Estimates for ideal, clean interfaces

cubic YH2(111) covered by α-Al(100) by surrogate r²SCAN+rVV10 -> interfacial work of separation 1.48 J m-2
orthorhombic Ni3B(010) covered by orthorhombic Pd2B(101) by surrogate r²SCAN+rVV10 -> interfacial work of separation 4.29 J m-2
Al3Sc(111) on a NbN(110) substrate by surrogate r²SCAN+rVV10 (remark: this method has passed no lab check, and failed one on pairs that react) -> interfacial work of separation 3.09 J m-2
Rh(001) on Mo2C(110) (ζ-Fe2N structure) by surrogate r²SCAN+rVV10 (remark: this method has passed no lab check, and failed one on pairs that react) -> interfacial work of separation 4.98 J m-2
P4/nmm ThOS(001) on I-42d AgAlS2(101) by surrogate r²SCAN+rVV10 -> interfacial work of separation 0.6 J m-2
orthorhombic Ba2PdF6(100) covered by rock-salt MgO(100) by surrogate r²SCAN+rVV10 -> interfacial work of separation 0.91 J m-2
ferroelectric orthorhombic ZrO2(210) covered by α-BiNbO4(010) by surrogate r²SCAN+rVV10 -> interfacial work of separation 1.35 J m-2
tetragonal V3B2(201) covered by perovskite Ti3AlN(110) by surrogate r²SCAN+rVV10 -> interfacial work of separation 4.84 J m-2
hexagonal Ni3N(0001) covered by cubic ZrMo2(111) by surrogate r²SCAN+rVV10 -> interfacial work of separation 5.27 J m-2
Fm-3m CsF(100) on Fm-3m NaI(100) by surrogate r²SCAN+rVV10 -> interfacial work of separation 0.26 J m-2
cubic LuPd(111) covered by hexagonal Be(0001) by surrogate r²SCAN+rVV10 -> interfacial work of separation 2.96 J m-2
Nb(110) on a ThO2(111) substrate by surrogate r²SCAN+rVV10 (remark: this method failed a lab check: a work of adhesion's change between two substrates) -> interfacial work of separation 1.5 J m-2
MAX-phase Zr2InN(0001) covered by rhombohedral Bi(01-15) by surrogate r²SCAN+rVV10 -> interfacial work of separation 2.36 J m-2
Ti(0001) on a CaSnO3(001) substrate by surrogate r²SCAN+rVV10 (remark: this method failed a lab check: a work of adhesion's change between two substrates) -> interfacial work of separation 5.03 J m-2
tetragonal TaO2(100) covered by hexagonal WN(0001) by surrogate r²SCAN+rVV10 -> interfacial work of separation 3.39 J m-2
cubic KZnF3(100) covered by cubic LaAlO3(110) by surrogate r²SCAN+rVV10 -> interfacial work of separation 1.37 J m-2